ML estimates for known or invented materials (not calculations)

ML-r²SCANh run on Al5ZnSbTeSe6 (space group C2/c) finished: optical dielectric constant = 5.9